Sr₂Ca₈Zn (C2/m), (201̄) face by ML-r2SCAN meta-GGA → surface energy per unit area 0.46 J/m²
Zn₆Co₂Ag₂Au (Fd3̄m), (100) face by ML-r2SCAN meta-GGA → surface energy per unit area 1.18 J/m²